# A fitted model's guesses for known or invented materials

[ML-r2SCAN+U] Ba2AlIO6 (space group Fm-3m, No. 225), v_I× defect, I-rich: defect formation energy = 4.4 eV
[ML-r2SCAN+rVV10] HfBaN2 (space group R-3m, No. 166), v_N× defect, N-rich: defect formation energy = 2.3 eV
[ML-r²SCAN] Hf2Mn3Nb4N9 (space group Immm), neutral N vacancy, N-rich: defect formation energy = 1.2 eV
[ML-r2SCAN+rVV10] Ca2GeS4 (space group Fddd), neutral Ge vacancy, Ge-rich: defect formation energy = 3.8 eV
[ML-r2SCAN+rVV10] Sn2Ba4S7 (space group R-3m), neutral S vacancy, S-rich: defect formation energy = 1.8 eV
[ML-r²SCAN] Mo2AlSi3 (space group P4mm), neutral Si vacancy, Si-rich: defect formation energy = 2.5 eV
[ML-r²SCAN] YSbSe (space group P4/nmm, No. 129), v_Y× defect, Y-rich: defect formation energy = 5.5 eV
[ML-r²SCAN] Mo2Sb2O11 (space group P-1, No. 2), v_Sb× defect, Sb-rich: defect formation energy = 9.5 eV
[ML-r2SCAN+rVV10] SrZnSe2 (space group Pnma, No. 62), v_Se× defect, Se-rich: defect formation energy = 3.3 eV
[ML-r²SCAN] ScCu2Al2 (space group I4/mmm, No. 139), v_Sc× defect, Sc-rich: defect formation energy = 3.4 eV
[ML-r²SCAN] Li2HfS3 (space group C2/c, No. 15), v_S× defect, S-rich: defect formation energy = 4.4 eV
[ML-r2SCAN+U] Ca2SrLa2Cu2Zr3O15 (space group Pma2, No. 28), v_O× defect, O-rich: defect formation energy = 1.1 eV
[ML-r2SCAN+rVV10] MgZn2Cd3Hg6Se12 (space group P-42m, No. 111), v_Se× defect, Se-rich: defect formation energy = 1.7 eV
[ML-r²SCAN] Ag6SiSn2 (space group C2/c), neutral Si vacancy, Si-rich: defect formation energy = 0.1 eV
[ML-r²SCAN] RhSi2 (space group P63/mmc, No. 194), v_Rh× defect, Rh-rich: defect formation energy = 3.0 eV
[ML-r²SCAN] Sc3ZrN4 (space group Cmmm, No. 65), v_N× defect, N-rich: defect formation energy = 4.4 eV